Estimates for ideal, clean interfaces

α-Mg3Sb2(01-11) with a tetragonal MgF2(101) overlayer | ML-estimated r2SCAN+rVV10 | ideal work of separation (W_sep) 0.2 J m⁻²
cubic CaF2(110) with a L12 VIr3(100) overlayer | ML-estimated r2SCAN+rVV10 (remark: this method failed a lab check: work of separation) | ideal work of separation (W_sep) 1 J m⁻²
rhombohedral GaF3(10-14) with an orthorhombic Sr3GeO(100) overlayer | ML-estimated r2SCAN+rVV10 | ideal work of separation (W_sep) 1.8 J m⁻²
Na(110)–β-YF3-type YF3(010) interface | ML-estimated r2SCAN+rVV10 (remark: this method failed a lab check: a work of adhesion's change between two substrates) | separation work 0.4 J m⁻²
Tl(0001)–wolframite-type MgWO4(−111) interface | ML-estimated r2SCAN+rVV10 (remark: this method failed a lab check: a work of adhesion's change between two substrates) | separation work 0.4 J m⁻²
Pnma IrGe(001) on P63/mmc Li3As(10-11) | ML-estimated r2SCAN+rVV10 (remark: this method failed a lab check: work of separation) | ideal work of separation (W_sep) 1.5 J m⁻²
Au(001) on ReB2(11−20) (rhenium diboride structure) | ML-estimated r2SCAN+rVV10 (remark: this method has passed no lab check, and failed one on pairs that react) | separation work 3.1 J m⁻²
orthorhombic ZnSb(001) with a fcc Pd(111) overlayer | ML-estimated r2SCAN+rVV10 (remark: this method failed a lab check: work of separation) | ideal work of separation (W_sep) 2.6 J m⁻²
orthorhombic perovskite SrRuO3(100) with a hexagonal Ti2GaC(0001) overlayer | ML-estimated r2SCAN+rVV10 | ideal work of separation (W_sep) 4 J m⁻²
β-Mg2Si(111) with a cubic Fe4N(110) overlayer | ML-estimated r2SCAN+rVV10 (remark: this method failed a lab check: work of separation) | ideal work of separation (W_sep) 2.2 J m⁻²
orthorhombic MoO3(100) with a cubic CoSi2(110) overlayer | ML-estimated r2SCAN+rVV10 (remark: this method failed a lab check: work of separation) | ideal work of separation (W_sep) 1.3 J m⁻²
P6/mmm NbB2(10-11) on P-3m1 CaZn2As2(10-11) | ML-estimated r2SCAN+rVV10 (remark: this method failed a lab check: work of separation) | ideal work of separation (W_sep) 1.1 J m⁻²